BaY2Hf3SnAu5 [Pm] / ML-DFT-r2SCAN / plasma energy ħω_p: 2.4 eV
PdCu5Zn4 [C2/m] / ML-DFT-r2SCAN / B0: 142 GPa
cubic BaSnO3 (100)/tetragonal BaTe3 (100) interface / ML-r2SCAN+rVV10 (remark: this method failed a lab check) / separation work: 0.6 J m-2
SmZnPO [R-3m] / ML-r2SCAN+U / E_form: -2.1 eV/atom
Cs2PdTeO6 [P-3m1] / ML-DFT-r2SCAN / effective hole mass: 6 m_e
Na4HgP2 [R-3m], (0001) surface / ML-r2SCAN+rVV10 / ionization potential: 3.3 eV
AcZn2PN4 [I-42m], N vacancy / ML-r2SCAN with HSE06 band edges (remark: further charges may be stable) / charge-state transition level (-/0) referenced to the VBM: 2.4 eV
MgRhO3 [Pnma], (121) surface / ML-DFT-r2SCAN / WF: 6.0 eV
TiIn2Fe6Rh8 [C222] / ML-DFT-PBEsol / elastic shear modulus: 78 GPa
CaSiO3 [P-1], La on Ca's site, in the growth that favours it most / ML-r2SCAN with HSE06 band edges (remark: further charges may be stable) / energy of defect formation with the Fermi level at the gap centre: -0.7 eV
BaCuGe2Zn2 [P-3m1] / ML-DFT-r2SCAN / plasma energy ħω_p: 4.4 eV
melt-quenched amorphous silicon-tellurium-sulfur (23 at.% Si, 29 at.% Te and 48 at.% S) / ML-r2SCAN+D3 (remark: a learned potential made the glass) / estimated bandgap without tail states: 1.7 eV